ML-r²SCAN+rVV10 predicts that amorphous Si90Al10 oxynitride with 39% N (remark: a learned potential made the glass) has a material density of 2.7 g/cm³.
ML-r²SCAN predicts that an YSb contact to Si(001), with segregated C has an interfacial energy σ of 1.1 J/m².